P42/mnm MgF2(100) on F-43m InSb(110) / ML-r²SCAN+rVV10 with HSE06 band edges / valence band offset (MgF2 relative to InSb): -6.7 eV
film of PbTiO3(100) (P4mm) on LiI(111) (Fm-3m) / ML-r²SCAN+rVV10 with HSE06 band edges / valence band offset (PbTiO3 relative to LiI): -1.0 eV
film of Sr4P2O(101) (I4/mmm) on CaCd2Sb2(0001) (P-3m1) / ML-r²SCAN+rVV10 with HSE06 band edges / valence band offset (Sr4P2O relative to CaCd2Sb2): -0.8 eV
film of GeAsSe(001) (Pnna) on CaO(100) (Fm-3m) / ML-r²SCAN+rVV10 with HSE06 band edges / valence band offset (GeAsSe relative to CaO): -0.4 eV
I-42d SiO2(001) on Fm-3m SrO(100) / ML-r²SCAN+rVV10 with HSE06 band edges / valence band offset (SiO2 relative to SrO): -2.4 eV
film of BaSnF6(01-12) (R-3) on CuScS2(11-20) (P3m1) / ML-r²SCAN+rVV10 with HSE06 band edges / valence band offset (BaSnF6 relative to CuScS2): -5.9 eV
film of CaCrO4(110) (I41/amd) on BaSiO3(001) (P212121) / ML-r²SCAN+rVV10 with HSE06 band edges / valence band offset (CaCrO4 relative to BaSiO3): -0.9 eV
film of Y2O3(110) (Ia-3) on InTaO4(010) (P2/c) / ML-r²SCAN+rVV10 with HSE06 band edges / valence band offset (Y2O3 relative to InTaO4): 0.4 eV
film of RbNdS2(10-14) (R-3m) on NiCl2(0001) (R-3m), coincidence cell 2 / ML-r²SCAN+rVV10 with HSE06 band edges (remark: 4f levels left out) / valence band offset (RbNdS2 relative to NiCl2): 2.6 eV
film of BiVO4(010) (C2/c) on SnO2(101) (P42/mnm) / ML-r²SCAN+rVV10 with HSE06 band edges / valence band offset (BiVO4 relative to SnO2): 0.6 eV
film of CaMnO3(001) (Pnma) on Rh2O3(100) (Pbcn) / ML-r²SCAN+rVV10 with HSE06 band edges / valence band offset (CaMnO3 relative to Rh2O3): -1.1 eV
P-3m1 CaZn2P2(10-11) on I-42d CuInS2(110) / ML-r²SCAN+rVV10 with HSE06 band edges / valence band offset (CaZn2P2 relative to CuInS2): 0.6 eV